# Learned estimates of DFT results (not simulated directly)

Sc12Co6Sb (Im-3)
functional: ML-r2SCAN
L* value: 78.1

GaY2WSe8 (Cmmm)
functional: ML-r2SCAN
L* value: 64.8

La18Mg4Ni9Ge8 (P-3m1)
functional: ML-r2SCAN
L* value: 76.7

La2Y3SnTe6 (C2/m)
functional: ML-r²SCAN+rVV10
L* value: 58.1

Y4TeCBi (Cmcm)
functional: ML-r2SCAN
L* value: 62.5

Y3O4Si2 (C2/m)
functional: ML-r2SCAN
L* value: 63.7

Cu4Ag2Sn6S15 (Cm)
functional: ML-r²SCAN+rVV10
L* value: 58.1

Mg4Sc6Ir5Pd (P3221)
functional: ML-r2SCAN
L* value: 76.9

RuMn3 (P4/mmm)
functional: ML-r2SCAN
L* value: 79.2

Pd3Cu2Au3 (Immm)
functional: ML-r2SCAN
L* value: 81.6

Zr2V4Ge5 (Ibam)
functional: ML-r2SCAN
L* value: 75.1

Al2Cu2Zn (Cmmm)
functional: ML-r2SCAN
L* value: 85.6

Y3Pd13B2 (P6/mmm)
functional: ML-r2SCAN
L* value: 80.7

V2ZnIn (I4/mmm)
functional: ML-r2SCAN
L* value: 78.5

Y6SbC2O2 (C2/m)
functional: ML-r2SCAN
L* value: 64.6

CePt3Ga2 (P4/mmm)
functional: ML-r2SCAN
L* value: 77.6